Within ML-r2SCAN+rVV10, ZnB₁₂H₁₂ (space group P1̄) is found to have a hole effective mass m$_{h}$* of 4.1 m0.